GaRbSe2 [C2/c, monoclinic] | ML-HSE06 hybrid DFT | predicted Eg (direct) 3.16 eV
NaZrTiAlO6 [P-1] | ML-HSE06 hybrid DFT | predicted Eg (direct) 5.04 eV
CuPbSe3Tm [Pnma, orthorhombic] | ML-HSE06 hybrid DFT (remark: 4f levels left out) | predicted Eg (direct) 2.13 eV
InMgN3Si [Cc, monoclinic] | ML-HSE06 hybrid DFT | predicted Eg (direct) 3.41 eV